{"compound": "aluminum antimonide (001) covered by ditantalum silicide", "method": "ML-r2SCAN", "interfacial energy γ [J/m^2]": 1.49}
{"compound": "germanium(001) covered by VSn₂", "method": "ML-r2SCAN", "interfacial energy γ [J/m^2]": 0.80}
{"compound": "O-terminated diamond(110) covered by ScPd₂Ga", "method": "ML-r2SCAN", "interfacial energy γ [J/m^2]": -1.95}
{"compound": "gallium nitride (0001) covered by ScRh", "method": "ML-r2SCAN", "interfacial energy γ [J/m^2]": 1.24}
{"compound": "AlGaSb₂(110) covered by triiron silicide", "method": "ML-r2SCAN", "interfacial energy γ [J/m^2]": 1.99}
{"compound": "SiGe(110) covered by YGa₆", "method": "ML-r2SCAN", "interfacial energy γ [J/m^2]": 0.40}
{"compound": "AlGaAs₂(110) covered by Ni₃Sn₄", "method": "ML-r2SCAN", "interfacial energy γ [J/m^2]": 0.93}
{"compound": "SiGe(110) covered by HfMo₂", "method": "ML-r2SCAN", "interfacial energy γ [J/m^2]": 0.30}
{"compound": "3C-SiC(001) covered by nitinol", "method": "ML-r2SCAN", "interfacial energy γ [J/m^2]": 1.28}
{"compound": "6H-SiC(0001) covered by Y₅Sn₃", "method": "ML-r2SCAN", "interfacial energy γ [J/m^2]": 1.59}
{"compound": "TiGe2 on AlGaN2(10-10)", "method": "ML-r2SCAN", "interfacial energy γ [J/m^2]": 0.99}
{"compound": "β-Ga₂O₃(-201) covered by α-FeSi₂", "method": "ML-r2SCAN", "interfacial energy γ [J/m^2]": -1.13}
{"compound": "cadmium selenide (000-1) covered by palladium diarsenide", "method": "ML-r2SCAN", "interfacial energy γ [J/m^2]": 0.89}
{"compound": "β-Ga₂O₃(100) covered by samarium", "method": "ML-r2SCAN", "interfacial energy γ [J/m^2]": -6.56}
{"compound": "InAlAs₂(001) covered by vanadium nitride", "method": "ML-r2SCAN", "interfacial energy γ [J/m^2]": 0.76}
{"compound": "boron phosphide (110) covered by YPt₃", "method": "ML-r2SCAN", "interfacial energy γ [J/m^2]": 1.18}
{"compound": "H-terminated diamond(001) covered by Ni₃Ge", "method": "ML-r2SCAN", "interfacial energy γ [J/m^2]": 1.82}
{"compound": "AlGaN₂(000-1) covered by gadolinium monosilicide", "method": "ML-r2SCAN", "interfacial energy γ [J/m^2]": 0.54}
{"compound": "AlGaN₂(0001) covered by trimolybdenum silicide", "method": "ML-r2SCAN", "interfacial energy γ [J/m^2]": 1.84}
{"compound": "InGaP₂(110) covered by Au₃In", "method": "ML-r2SCAN", "interfacial energy γ [J/m^2]": 0.39}
{"compound": "indium arsenide (110) covered by V₃Pt", "method": "ML-r2SCAN", "interfacial energy γ [J/m^2]": 1.06}
{"compound": "zinc sulfide (110) covered by Hf₅Sn₃", "method": "ML-r2SCAN", "interfacial energy γ [J/m^2]": -0.14}
{"compound": "Zr3Ir on Ga2AsSb(110)", "method": "ML-r2SCAN", "interfacial energy γ [J/m^2]": -0.31}
{"compound": "CdZnTe₂(001) covered by ErAu", "method": "ML-r2SCAN", "interfacial energy γ [J/m^2]": -0.27}
{"compound": "β-Ga₂O₃(-201) covered by MoIr₃", "method": "ML-r2SCAN", "interfacial energy γ [J/m^2]": 2.49}
{"compound": "Ga₂AsP(001) covered by Pt₇Cu", "method": "ML-r2SCAN", "interfacial energy γ [J/m^2]": -0.33}
{"compound": "gallium nitride (10-10) covered by Gd₃Si₅", "method": "ML-r2SCAN", "interfacial energy γ [J/m^2]": 0.49}
{"compound": "6H-SiC(000-1) covered by Zr₃Si₂", "method": "ML-r2SCAN", "interfacial energy γ [J/m^2]": 1.79}
{"compound": "gallium nitride (10-10) covered by Ti₂Pd₃", "method": "ML-r2SCAN", "interfacial energy γ [J/m^2]": 0.36}
{"compound": "YAu on Si(110), with segregated H", "method": "ML-r2SCAN", "interfacial energy γ [J/m^2]": 0.30}
{"compound": "gallium antimonide (110) covered by NbRh", "method": "ML-r2SCAN", "interfacial energy γ [J/m^2]": 0.41}
{"compound": "β-Ga₂O₃(010) covered by tungsten disilicide", "method": "ML-r2SCAN", "interfacial energy γ [J/m^2]": 1.95}